ML-HSE06 gives CdGeRuO5 [C2/c, No. 15] a predicted direct band gap of 2.2 eV. ML-HSE06 gives SrAl2As2 [P63/mmc, No. 194] a predicted direct band gap of 1.3 eV.